A fitted model's guesses (not simulated directly):

crystal  symmetry  system  method  result
MgZnCuGe  F4̄3m  -  ML-r²SCAN  density 6.11 g/cm³
BaCaSiO₄  P2₁2₁2₁  -  ML-r²SCAN  density 4.52 g/cm³
ScPd2Rh  Fm-3m  neutral Sc vacancy, Sc-rich  ML-r²SCAN  unrelaxed formation energy 4.74 eV
Dy2Co(SO4)2(MnO3)2  C2/c  at 300 K  ML-r2SCAN+U  tunnelling percent of conductivity 20.3